All results below come from a machine-learned surrogate that estimates what the named method would give; none is a calculation or measurement. Some random noise has been added.

Next is Pb(001)/Ti-terminated 211 MAX-structured Ti<sub>2</sub>AlC(0001) with oxygen at an areal density of 10.3 nm^-2 between film and substrate (remark: this method has passed no lab check, and failed one on pairs that react), where ML-predicted r2SCAN+rVV10 puts the work of separation (relaxed, with the impurity staying on whichever surface gives the lower energy) at 0.6 J/m2.
Applied to an interstitial Pd atom next to the Zr vacancy (Pd_i–V_Zr) in HfZrO4 (Pc, no. 7, an ordered alloy), ML-predicted HSE06 hybrid DFT gives the E_bind (positive = bound) for neutral pair from neutral constituents as 9.2 eV.
For Si on P's site next to interstitial O in zinc-blende GaP (F-43m), ML-predicted HSE06 hybrid DFT gives the association energy (neutral pair from neutral constituents, > 0 is attractive) as 1.0 eV.
The ML-predicted r2SCAN meta-GGA prediction for the relaxed separation work of Ba(110) on fluorite-structured ThO<sub>2</sub>(111) with 6.6 magnesium atoms per square nanometre trapped beneath the film (remark: not checked against measurements) is 0.6 J/m2.
Checked the ML-predicted HSE06 hybrid DFT cumulative binding energy for the dopant-decorated vacancy TeIn3V in Si-I (remark: all defects neutral) and got about 7.75 eV.
In the case of an extra sulfur atom between lattice sites at the interface of Si(001) with an overlayer of TiAl<sub>2</sub> (remark: an idealized interface), the dopant segregation energy (best interface site relative to the semiconductor interior, negative if the interface is preferred) from ML-predicted r2SCAN meta-GGA is -2.66 eV.
Entry for the B–Fe complex (B(Be)–Feᵢ) in wurtzite BeO (P6₃mc): ML-predicted HSE06 hybrid DFT binding energy of the complex (neutral defects, positive if bound) = 1.31 eV.
The ML-predicted HSE06 hybrid DFT prediction for the interstitial-to-cluster binding energy of an interstitial niobium atom bound to the vacancy-dopant cluster As3V in diamond-cubic germanium (Fd3̄m) (remark: all defects neutral) is 2.1 eV.
For a layer of Bi(0001) on a substrate of ZrO<sub>2</sub>(-111) (baddeleyite type) with carbon at a dose of 3.0e14 cm^-2 sandwiched between them (remark: this method failed a lab check: a work of adhesion's change between two substrates), ML-predicted r2SCAN+rVV10 gives the interfacial work of separation as 0.5 J/m2.
Estimated interfacial work of separation for Au(001) in contact with rock salt-structured MgO(001) across an interface containing 6.3 atoms of sulfur per square nanometre (remark: not checked against measurements) (ML-predicted r2SCAN meta-GGA): about 0.5 J/m2.
Entry for Bi on Si's site next to Sr on Si's site in zinc-blende SiGe (F-43m, an ordered alloy): ML-predicted HSE06 hybrid DFT binding energy (positive if they attract) (between neutral defects) = 0.9 eV.
Checked the ML-predicted HSE06 hybrid DFT association energy for neutral pair from neutral constituents (positive = bound) for the (Taᵢ + Pt(Zn)) complex in wurtzite zinc monoxide (P6₃mc) and got about 4.5 eV.
The ML-predicted HSE06 hybrid DFT binding energy of the complex (isolated defects minus complex) for neutral pair from neutral constituents for the Y–Al complex (Y<sub>Ge</sub>–Al<sub>i</sub>) in zinc-blende SiGe (F-43m, ordered alloy structure) is 2.6 eV.
Using ML-predicted r2SCAN+rVV10, we find that the impurity-modified work of separation for the interface between La(111) and Al-terminated 312 MAX-structured Ti<sub>3</sub>AlC<sub>2</sub>(0001) containing 3.8e14 atoms/cm² of magnesium (remark: this method has passed no lab check, and failed one on pairs that react) is about 2.2 J/m2.
We report the ML-predicted r2SCAN+rVV10 relaxed work of adhesion for the Al(111)/rutile-structured SnO<sub>2</sub>(110) boundary decorated with nitrogen at 0.33 monolayer coverage (remark: this method failed a lab check: a work of adhesion's change between two substrates) as 2.2 J/m2.
